MgSiAs2(001)/Sb2Te3(0001) heterojunction by ML-r2SCAN+rVV10 with HSE06 band edges → valence offset (film less substrate) -0.46 eV
BaTe(100)/GaAs(111)B heterojunction by ML-r2SCAN+rVV10 with HSE06 band edges → valence offset (film less substrate) -0.82 eV
LaLuO3(100)/InGaN2(110) [wurtzite (10-10)] heterojunction by ML-r2SCAN+rVV10 with HSE06 band edges → valence offset (film less substrate) -1.44 eV
LaNbO4(22-1)/rhombohedral GaTe(0001) heterojunction by ML-r2SCAN+rVV10 with HSE06 band edges → valence offset (film less substrate) -2.82 eV
P42/mnm ZnF2(100) on P3121 BaZnO2(01-12) by ML-r2SCAN+rVV10 with HSE06 band edges → valence offset (film less substrate) -2.57 eV
CdTe(110)/Dy2O3(110) heterojunction by ML-r2SCAN+rVV10 with HSE06 band edges (remark: 4f levels left out) → valence offset (film less substrate) 1.68 eV
BaTiF6(10-10)/LaCuOS(001) heterojunction by ML-r2SCAN+rVV10 with HSE06 band edges → valence offset (film less substrate) -5.63 eV
Sc2O3(100)/PbTe(100) heterojunction by ML-r2SCAN+rVV10 with HSE06 band edges → valence offset (film less substrate) -2.98 eV
CdZnTe2(112) [zincblende (110)]/Cu2CdGeTe4(110) heterojunction by ML-r2SCAN+rVV10 with HSE06 band edges → valence offset (film less substrate) -0.20 eV
CdO(100)/BaSnO3(100) heterojunction by ML-r2SCAN+rVV10 with HSE06 band edges → valence offset (film less substrate) 0.47 eV
Rb2TeCl6(100)/RbLaSe2(10-14) heterojunction by ML-r2SCAN+rVV10 with HSE06 band edges → valence offset (film less substrate) -1.44 eV
CdCN2(11-20)/BaHfN2(001) heterojunction by ML-r2SCAN+rVV10 with HSE06 band edges → valence offset (film less substrate) -1.22 eV
TiO2(110) (P42/mnm)/La2Zr2O7(110) heterojunction by ML-r2SCAN+rVV10 with HSE06 band edges → valence offset (film less substrate) 0.06 eV
NaHoS2(10-14)/ZnO(11-20) heterojunction by ML-r2SCAN+rVV10 with HSE06 band edges (remark: 4f levels left out) → valence offset (film less substrate) 0.77 eV
Ba2NF(10-14)/TiO2(100) (P42/mnm) heterojunction by ML-r2SCAN+rVV10 with HSE06 band edges → valence offset (film less substrate) 2.54 eV
SnS(100)/Bi2MgO6(110) heterojunction by ML-r2SCAN+rVV10 with HSE06 band edges → valence offset (film less substrate) 1.48 eV